Learned estimates of DFT results for possibly hypothetical materials (not simulated directly).

With ML-PBEsol, we obtain for the (010) WSr₂O₄S surface in P2/c, monoclinic an ionization energy of 5.36 eV. With ML-r2SCAN, we obtain for the (102) Al₂HgSiN₄ surface in I-42m, tetragonal an ionization energy of 5.47 eV. Calculations on the (11-1) CoSb₂O₄ surface in Pc, monoclinic with ML-r2SCAN+U yield an ionization energy of 5.33 eV. With ML-r2SCAN, we obtain for the (100) surface of BeGa2SiN4 in Pna21 an ionization energy of 5.75 eV. Calculations on the (1-10) surface of Gd2NCl3 in P-1 with ML-r2SCAN yield an ionization energy of 6.44 eV. Calculations on the (101) Bi₄Cu₂TaLiTe₁₀ surface in P-42m, tetragonal with ML-r2SCAN yield an ionization energy of 4.91 eV. Calculations on the (11-20) facet of strontium silicofluoride (SrSiF₆) in R-3m, rhombohedral with ML-r2SCAN yield an ionization energy of 9.40 eV. With ML-r2SCAN, we obtain for the (211) facet of muriate of potash (KCl) in Fm-3m, cubic an ionization energy of 6.31 eV.